ML-r2SCAN predicts that melilite-type Y₂Be₂GeO₇ has an electron Frohlich coupling of 2.05. ML-r2SCAN predicts that TlAlP2S6 (Fdd2) has an electron Frohlich coupling of 3.66. ML-r2SCAN predicts that GeTiO4 (C2/c) has an electron Frohlich coupling of 3.8. ML-r2SCAN predicts that Mg1 O10 S1 W2 (P-1) has an electron Frohlich coupling of 5.2. ML-r2SCAN predicts that Nd4Mg4ScV3O16 (P-4m2) has an electron Frohlich coupling of 4.2. ML-r2SCAN+U gives InCrMo2O8 (P-3m1) an electron Frohlich coupling of 5.6. ML-r2SCAN+rVV10 and r2SCAN gives the sodium magnesium sulfide Na₂MgS₂ (Ibam) an electron Frohlich coupling of 1.83. ML-r2SCAN predicts that the scandium gallium oxide Sc₃Ga₅O₁₂ (Ia-3d) has an electron Frohlich coupling of 2.49. ML-r2SCAN+rVV10 and r2SCAN predicts that ordered Ba₃Mg₂Te₃.₅Se₀.₅S (Pmn2₁) has an electron Frohlich coupling of 1.74. ML-r2SCAN predicts that the aluminum tin oxide Al₄SnO₇ (Pmn2₁) has an electron Frohlich coupling of 2.36. ML-r2SCAN+rVV10 and r2SCAN gives the cadmium beryllium telluride CdBeTe₂ (Pna2₁) an electron Frohlich coupling of 0.46. ML-r2SCAN+rVV10 and r2SCAN predicts that ordered CuAlTe₁.₅Se₀.₅ (C2) has an electron Frohlich coupling of 0.168.